Properties predicted by machine learning

| Compound | Symmetry | System | Theory | Remark | Result |
|---|---|---|---|---|---|
| Be4Zn3Cd2Se9 | Cmc21 | temperature: 300 | ML-r²SCAN | - | r2SCAN-BTE orientationally averaged lattice thermal conductivity at 300 K in the isotopically pure limit 7 W/m·K |
| Heusler Co₂FeSi(111)/hexagonal CdS(101̄0) | - | - | ML-r²SCAN+rVV10 with HSE06 band edges | this method failed a lab check | electron barrier height 0.2 eV |
| Mo(110) on Ni2Si(210) (Co2Si structure) | - | - | ML-r²SCAN+rVV10 | this method failed a lab check | work of separation W_sep 4.6 J/m² |
| CdS2O7 | P-1 | at 300 K | ML-r²SCAN | - | isotopically pure lattice thermal conductivity 0.8 W/m·K |
| ZrNi on top of CdS(0001̄) | - | - | ML-r²SCAN | - | interfacial energy per unit area (γ_int) -1.0 J/m² |
| intermetallic MnFe₃Co₈Rh₂ | P4₂/nnm | - | ML-r²SCAN | - | estimated band gap E_g 0.0 eV |
| MgTe₀.₆₂₅Se₀.₃₇₅/AlSb interface on a (001) AlAs₀.₂₅Sb₀.₇₅ substrate | - | - | ML-HSE06 with spin–orbit coupling | this method failed a lab check | valence band lineup (MgSe₀.₃₇₅Te₀.₆₂₅ measured from AlSb) -1.4 eV |
| amorphous Ga37Nb50Se13 | - | - | ML-r²SCAN with HSE06's shift | a learned potential made the glass; this method failed a lab check | estimated optical band gap (Tauc) 2.6 eV |